Neural-network predictions for real and hypothetical materials (not simulated directly).

[ML-HSE06 hybrid DFT] amorphous silicon-arsenic-tellurium (7 at.% Si, 29 at.% As and 64 at.% Te) (remark: a learned potential made the glass): predicted Eg (without band tails) = 1.38 eV